# Predictions of a model fitted to DFT

[ML-r2SCAN] Ca2MgPd4Sn3 (P-4m2): bulk modulus B0 = 80 GPa
[ML-r2SCAN] Mn3FeW6 (Pm): bulk modulus B0 = 223 GPa
[ML-r2SCAN+rVV10] ordered BaMg1.25Cd0.75As2 (P3m1): bulk modulus B0 = 50.7 GPa
[ML-r2SCAN+rVV10] Cr4Cu8O4S7 (I-4m2): bulk modulus B0 = 110 GPa
[ML-r2SCAN] Sn3Te2Se4 (P63mc): bulk modulus B0 = 24.5 GPa
[ML-r2SCAN] LaAg2Au2 (I4/mmm): bulk modulus B0 = 91 GPa
[ML-r2SCAN+U] Sr4CoBi3O12 (P-1): bulk modulus B0 = 128 GPa
[ML-r2SCAN+rVV10] ordered Na0.5Li0.5MgInF6 (I41/acd): bulk modulus B0 = 76 GPa
[ML-r2SCAN+rVV10] ScSbO4 (Cmmm): bulk modulus B0 = 201 GPa
[ML-r2SCAN] Cs2Cr2O7 (Fd-3m): bulk modulus B0 = 19.6 GPa
[ML-r2SCAN] V3Cr3B4 (Amm2): bulk modulus B0 = 292 GPa
[ML-r2SCAN+rVV10] AgHg2GaTe4 (Pc): bulk modulus B0 = 44.9 GPa
[ML-r2SCAN] Nb3Rh11Au4 (Cmmm): bulk modulus B0 = 226 GPa
[ML-r2SCAN] NpBe13 (Fm-3c): bulk modulus B0 = 114 GPa
[ML-r2SCAN+rVV10] MoSb2O4(TeO3)2 (C2/c): bulk modulus B0 = 36.1 GPa
[ML-r2SCAN] TiAl2VCr2Ge3 (R3m): bulk modulus B0 = 105 GPa